{"compound": "amorphous In70Zn19Y11 oxide", "method": "ML-r²SCAN+rVV10", "remark": "a learned potential made the glass", "Young's modulus [GPa]": 107}
{"compound": "Sc6Pa2Ga3Fe3Pt18", "space_group": "P2/m", "system": "(012) surface", "method": "ML-DFT-r2SCAN", "surface energy per unit area [J/m2]": 1.64}